Surrogate-model predictions

| formula | case | theory | binding energy Eb (> 0 is attractive) for n-type limit, EF = Ec [eV] |
|---|---|---|---|
| alpha-quartz SiO2 | nearest-neighbor Ca_{Si}–C_{i} pair | surrogate DFT-HSE06 | -1.67 |